Surrogate-model predictions for known or invented materials.

Crystal  Space group  Case  Method  Remark  Result
SrRe3SbB4  #3  (100)-oriented surface  ML-r2SCAN meta-GGA  -  work function Φ 3.1 eV
Ac2PbSe  P-6m2  -  ML-r2SCAN+rVV10  -  E_f -1.5 eV per atom
Zr18Nb5Mo3Co2  P-6m2  -  ML-r2SCAN meta-GGA  -  modulus of elasticity in shear 35 GPa
Sc2NbRu  #123  -  ML-r2SCAN meta-GGA  -  plasma frequency ωp 5.0 eV
SiGe (Ge fraction 0.46875)–SiGe (Ge fraction 0.21875) heterointerface, coherently strained to (001)-oriented Si  -  -  ML-HSE06 + spin-orbit coupling  this method failed a lab check  hole barrier from Si0.53125Ge0.46875 into Si0.78125Ge0.21875 0.3 eV
melt-quenched amorphous SiO2–MgO–La2O3–Al2O3 (51.7 mol% SiO2, 33.3 mol% MgO, 10.9 mol% La2O3, 4 mol% Al2O3)  -  -  an ML model of a learned potential  -  ρ_mass 3.5 g/cm^3
Cd8PdIn7O24  #2  (11-1)-oriented surface  ML-r2SCAN meta-GGA  -  specific surface energy 1.0 J/m^2
Sc gate electrode on ZrO2, with 4.5 O/nm² at the interface  -  -  ML-r2SCAN meta-GGA  a learned potential made the glass  work of adhesion Wad for rigid separation 4.8 J/m^2
In4HgTe2  #63  (131)-oriented surface  ML-r2SCAN meta-GGA  -  specific surface energy 0.3 J/m^2
BaPt2P3  #14  Si-on-P substitution, Δμ at the growth limit of lowest defect ΔHf  ML-r2SCAN with HSE06 band edges  further charges may be stable  E_form (EF at midgap) 0.7 eV
indium titanate  #62  neutral O monovacancy, O-rich growth conditions  ML-r2SCAN meta-GGA  -  defect formation enthalpy ΔHf 4.3 eV
Cr(110)/LiTaO3(11−20) (lithium niobate structure) stack  -  -  ML-r2SCAN+rVV10 with HSE06 band edges  -  Ec − EF at the interface 1.0 eV
C27H26O5S  #1  (001)-oriented surface, from the bulk band edges  ML-r2SCAN meta-GGA  -  IP 5.2 eV
C solute in W at 900 K  -  -  ML-r2SCAN meta-GGA  -  Gibbs free energy of grain boundary segregation -2.8 eV
RaSiO3  C2/c  -  ML-r2SCAN meta-GGA  -  effective hole mass 7 m_e
BaCa7F16  #225  -  ML-r2SCAN meta-GGA  -  bulk modulus B0 84 GPa